Estimates for ideal, clean interfaces

{"formula": "P-3m1 AgScSe2(10-12) on R-3m KLaO2(0001)", "xc": "ML-r²SCAN+rVV10", "work of separation W_sep [J/m²]": 0.3}
{"formula": "PrCd(100)/RuB2(110) junction", "xc": "ML-r²SCAN+rVV10", "work of separation W_sep [J/m²]": 3.25}
{"formula": "ZrN(100)/SrSi6N8(100) junction", "xc": "ML-r²SCAN+rVV10", "remark": "this method failed a lab check: work of separation", "work of separation W_sep [J/m²]": 2.63}
{"formula": "HoMg(100)/SiGe(110) junction", "xc": "ML-r²SCAN+rVV10", "remark": "this method failed a lab check: work of separation", "work of separation W_sep [J/m²]": 3}
{"formula": "NaTmS2(0001)/YF3(101) junction", "xc": "ML-r²SCAN+rVV10", "work of separation W_sep [J/m²]": 0.58}
{"formula": "Ca2Si(100)/Ba3As2O8(0001) junction", "xc": "ML-r²SCAN+rVV10", "work of separation W_sep [J/m²]": 0.94}
{"formula": "YMg(100)/rhombohedral Ga2O3(10-11) junction", "xc": "ML-r²SCAN+rVV10", "remark": "this method failed a lab check: work of separation", "work of separation W_sep [J/m²]": 3.47}
{"formula": "Sb2Te(0001)/CoGe2(201) junction", "xc": "ML-r²SCAN+rVV10", "work of separation W_sep [J/m²]": 0.97}
{"formula": "I4/mmm VNi3(001) on Fm-3m Rb2O(111)", "xc": "ML-r²SCAN+rVV10", "remark": "this method failed a lab check: work of separation", "work of separation W_sep [J/m²]": 0.59}
{"formula": "NaF(100)/SiO2(001) [I-42d] junction", "xc": "ML-r²SCAN+rVV10", "work of separation W_sep [J/m²]": 1.38}
{"formula": "Zr3Al3C5(0001)/CsCuO(110) junction", "xc": "ML-r²SCAN+rVV10", "remark": "this method failed a lab check: work of separation", "work of separation W_sep [J/m²]": 0.57}
{"formula": "Mo2C(010)/Ag(110) junction", "xc": "ML-r²SCAN+rVV10", "work of separation W_sep [J/m²]": 2.57}